Bi$_4$Zr$_3$O$_{12}$ (space group P1, triclinic), Bi$_{\mathrm{i}}$ center, in the growth regime where the defect forms most readily; ML-r²SCAN with HSE06 band edges (remark: further charges may be stable); ΔE$_f$(q = +2) with the Fermi energy at the VBM: -0.49 eV
TeSe2 (space group R-3m), O on Se's site, in the growth that favours it most; ML-r²SCAN+rVV10 with HSE06 band edges (remark: further charges may be stable); ΔE$_f$(q = +2) with the Fermi energy at the VBM: 1.08 eV